Properties predicted by machine learning for materials that may not exist (not calculations):

Calculations on a H dopant on a Te site (HTe) in Rb2Te2 (rubidium telluride) (P-62m, #189) (optimal growth conditions for forming the defect) with ML-r2SCAN+rVV10 with HSE06 band edges (remark: further charges may be stable) yield a formation energy with Fermi level in mid gap of 1.93 eV.